# ML estimates (not calculations)

We ran ML-r2SCAN on Ni3Co (Fm-3m) and found that its volume-normalized absorption cross section of a small nanosphere in water (700–1350 nm) is 3.51 μm²/μm³.

We ran ML-r2SCAN on K4Ga3BiSe4O4 (P2_1/m) and found that its vibrational Helmholtz energy A_vib at 200 K is 12.9 meV/atom.